Learned estimates of DFT results for materials that may not exist

We ran ML-r²SCAN+rVV10 on I41md NbP(001) on F-43m InP(111)A, fit 3 (remark: this method failed a lab check) and found that its interfacial work of separation is 3.06 J m⁻².

We ran ML-r²SCAN+rVV10 on P-4m2 AlInAs2(100) [zincblende (110)] on Pnma Sb2S3(100) (remark: this method failed a lab check) and found that its interfacial work of separation is 0.43 J m⁻².